Estimates, from a fitted model

For each compound: ML-estimated static dielectric constant; ML-estimated ΔH_f [eV/atom]
BiInTeSe₂: 58 -0.40
InCrF₆: 5.7 -2.87
MoKLiO₄: 5.9 -2.25
FeSc₂S₃.₉₅Se₀.₀₅: 12.8 -1.69
DyMnCoO5: 16.7 -2.41
monoclinic MoMgCa₂O₆ [P2₁/c]: 19.8 -2.89
ZnBaAsHO₅: 10.4 -2.04
PbGeSeO₆: 22.8 -1.29
AgAl₂F₅O: 7.3 -3.20
As₀.₅₂V₁.₄₈O₅: 14.5 -2.07
PbTi0.86Hf0.14O3: 119 -2.55
NiSr₂Si₂O₇: 8.4 -3.01
Ca₀.₆₆La₀.₃₄MnO₃: 30.9 -2.72
Ga₂SrAs₂O₇: 8.1 -2.11
Sr₂O₃: 12.1 -2.53
CaSiS₃: 9.6 -1.52